Learned estimates of DFT results for materials that may not exist

Q: What does ML-r2SCAN give for cubic Be12Ho [Fm-3m, no. 225]?
A: The shear modulus is 129 GPa.